Machine-learning estimates, not calculations

| Crystal | Theory | Interfacial work of separation [J m⁻²] |
|---|---|---|
| InGa3N4(010) [wurtzite (11-20)]/NaMgF3(010) junction | ML-estimated r2SCAN+rVV10 | 1.5 |
| BaMg2P2(0001)/TlInS2(0001) junction | ML-estimated r2SCAN+rVV10 | 0.31 |